| formula | space group | case | functional | ionization energy [eV] |
|---|---|---|---|---|
| BiIn2GaS6 | P21/m | (20-1) surface, from the bulk band edges | ML-HSE06 hybrid DFT | 6.59 |
| (113̄)-oriented Zn₃Cd₂NiO₆ surface | C2/m | from the bulk band edges | ML-r²SCAN+U | 5.06 |